Q: What does ML-r²SCAN+rVV10 give for NaScW₂O₈ [C2/c]?
A: The shear modulus of elasticity is 51 GPa.

Q: What does ML-DFT-r2SCAN give for Cu₇Zn₄Ge [Cmmm] (remark: without LO-TO splitting)?
A: The top zone-centre optical mode is 245 cm⁻¹.

Q: What does ML-DFT-HSE06 give for Ca₂RhH₅ [I4mm]?
A: The estimated E_gap is 0.99 eV.

Task: estimate the ML-r²SCAN with hybrid band edges result for amorphous B0.7In0.3O1.09N0.27 on GaN (remark: a learned potential made the glass; this method failed a lab check).
Answer: conduction band offset (B₀.₇In₀.₃O₁.₀₉N₀.₂₇ relative to GaN) 1.18 eV

Q: What does ML-DFT-r2SCAN give for glassy Ge₀.₄₁B₀.₃₈Zn₀.₂₁O₁.₆ (remark: a learned potential made the glass)?
A: The static dielectric constant is 6.62.

Task: estimate the ML model of the study of adsorption in HSE06+D4 (starting from r²SCAN's structures) result for the (01-12) facet of Y₅Fe₅As₂S₃ [R3m].
Answer: HSE06+D4 adsorption energy of oxygen -2.14 eV

Q: What does ML-G0W0 with spin-orbit coupling give for Sr₅Nb₄O₁₅ [I2₁3]?
A: The estimated E_gap is 4.56 eV.

Q: What does ML-DFT-r2SCAN give for the (010) surface of TcOI2 [Immm]?
A: The E_surf is 0.07 J/m2.

Task: estimate the ML-r²SCAN+rVV10 with HSE06 band edges result for Sr₂PdO₃(001) with a V₂B₃(010) overlayer (remark: this method failed a lab check).
Answer: n-type Schottky barrier height 0.41 eV

Task: estimate the ML-r²SCAN+rVV10 result for glassy aluminum silicon scandium hafnium oxynitride (Al₀.₅₉Si₀.₂₅Sc₀.₁₂Hf₀.₀₄O₀.₉₆₄N₀.₄₅₄) (remark: a learned potential made the glass).
Answer: mass density 3.45 g/cm3

Task: estimate the ML-DFT-r2SCAN result for PdAgSn2 [P-3m1].
Answer: estimated E_gap 0.00 eV

Q: What does ML-DFT-r2SCAN give for V₃Pd on GaSb(001)?
A: The interface energy is 0.68 J/m2.

Q: What does ML-r²SCAN+rVV10 with HSE06 band edges give for a vacancy on the Cs sublattice in CsNaO [I4/mmm] (remark: further charges may be stable)?
A: The charge-state transition level (1-/0) referenced to the VBM is 0.84 eV.

Task: estimate the ML-DFT-r2SCAN result for a neutral vacancy on the Se sublattice in GeCu₂Se₂ [I4/mmm] (Se-rich regime).
Answer: energy of formation 1.87 eV

Q: What does ML-DFT-r2SCAN give for the (230) facet of IrBeB₃ [Pmn2₁]?
A: The E_surf is 2.10 J/m2.

Q: What does ML-r²SCAN+U give for TiGa₂CoPtSO₁₀ [Cmcm]?
A: The estimated E_gap is 1.44 eV.

Q: What does ML-DFT-r2SCAN give for Fe₁₂Sn₂Ge₂Pd₂Se₃ [P4/mbm]?
A: The bulk resistivity at room temperature is 66 uOhm cm.

Q: What does ML-r²SCAN+U give for K₃CeU₂O₉ [P3m1]?
A: The average electron effective mass is 17.6 m_0.

Q: What does ML-DFT-r2SCAN give for Rb₂BaSn₂P₄ [C2/m]?
A: The ε_inf is 7.21.

Task: estimate the ML-r²SCAN+rVV10 result for glassy Ge₀.₅Se₀.₂₈Si₀.₂₂ (remark: a learned potential made the glass).
Answer: mass density 4.44 g/cm3

Q: What does ML-DFT-r2SCAN give for Cd₂Ge₂AsP₃ [C2]?
A: The B0 is 71 GPa.

Task: estimate the ML-HSE06 + SOC result for the InAs₁₋ₓPₓ (x = 0.75)–InₓAl₁₋ₓAs (x = 0.0625) heterointerface on a (001) GaSb substrate (remark: this method failed a lab check).
Answer: VBO (InAs₀.₂₅P₀.₇₅ relative to In₀.₀₆₂₅Al₀.₉₃₇₅As) -0.02 eV

Q: What does ML-DFT-r2SCAN give for NbMoO₅F [P2₁]?
A: The B0 is 61 GPa.

Q: What does ML-r²SCAN+rVV10 give for a NbN(100) contact to ML BiOI?
A: The unrelaxed interfacial cleavage energy is 0.69 J/m2.

Q: What does ML-r²SCAN with HSE06's shift give for glassy P₀.₈₃Si₀.₁₇Ox (remark: a learned potential made the glass; this method failed a lab check)?
A: The estimated Tauc gap is 7.37 eV.

Task: estimate the ML-DFT-HSE06 result for N on the O site in Ga₃AlO₆ [R-3] (remark: further charges may be stable).
Answer: charge-state transition level (0/1+) referenced to the VBM 1.55 eV

Q: What does ML-DFT-r2SCAN give for the (100) facet of Zr₂Sb [Pnnm]?
A: The work function Φ is 3.97 eV.

Q: What does ML-DFT-r2SCAN give for Ni₁₂InSn₃ [P4/mmm]?
A: The estimated E_gap is 0.00 eV.

Q: What does ML-r²SCAN with HSE06 band edges give for Cs vacancy in Cs2KUS4 [P2/m] (in the growth that favours it most) (remark: further charges may be stable)?
A: The defect formation energy with EF halfway between the VBM and CBM is 0.40 eV.

Q: What does ML-DFT-r2SCAN give for the interface between crystalline AuWN₂ and amorphous HfO₂, with 7 interfacial O atoms per nm² (remark: a learned potential made the glass; this method failed a lab check)?
A: The effective workfunction Φ_eff is 5.50 eV.

Q: What does ML-DFT-r2SCAN give for ZnBe2Se3 [Imm2] (remark: without LO-TO splitting)?
A: The top zone-centre optical mode is 531 cm⁻¹.

Task: estimate the ML-DFT-HSE06 result for BaGe₂O₂P₂ [Cmc2₁].
Answer: ε_inf 5.52